Estimates, from a fitted model

Columns: ML-estimated modulus of rigidity [GPa]; ML-estimated thermal conductivity [W/mK]
NbC0.9158O0.0482: 190 43.4
Al$_{2}$Ho$_{2}$CaO$_{7}$: 110 3.04
Ga$_{2}$Zr$_{3}$Si$_{3}$Se$_{2}$S$_{13}$: 21 1.44
GdKI$_{4}$: 6.5 0.59
N$_{2}$Zr: 170 27.1
Tb2ReB6: 170 12.5
ZnSe$_{0.9}$O$_{0.1}$: 29 4.56
Rb$_{0.96}$Cs$_{0.04}$Cl: 7.5 2.10
Cr6S5: 44 3.19
C2/c K2Y4O7: 49 3.02
Ti$_{2}$BTe: 74 23.8
YbPO: 50 3.44
I4/m V$_{4}$N$_{5}$: 160 14.0
P6$_{3}$/mmc FeMoTi: 79 21.7
AgVMgS$_{4}$: 18 1.06
Cd3Sb0.995Bi0.8955Hg0.0995Te0.01: 12 1.10
GaP$_{2}$: 50 7.5
MnNbMo: 90 23.1
MoC: 240 130
Ba2Gd3IN7Na: 41 1.92
VRbCs$_{2}$O$_{4}$: 12 0.83
Al$_{3}$GdC$_{3}$: 120 11.8
Ti$_{0.9}$Ba$_{0.1}$C$_{0.99}$: 150 22.7
TaSbCr$_{2}$O$_{8}$: 110 6.5
Sr4Sb2Ru3O15: 59 2.72
Rb$_{2}$KI$_{3}$: 5.3 1.33
Fe$_{3}$Tl$_{2}$Cl$_{11}$: 8 1.17
Tl$_{2}$Mg: 9 41.6
Cs$_{4}$SiS$_{4}$: 6.9 0.52
Al$_{6}$Mn$_{2}$Ca$_{6}$Ba$_{5}$N$_{18}$: 54 2.78
Tc$_{2}$NaCl$_{9}$: 7.6 1.10
Pm-3m Y$_{4.424}$Al$_{0.8}$Co$_{1.896}$W$_{0.88}$: 31 1.54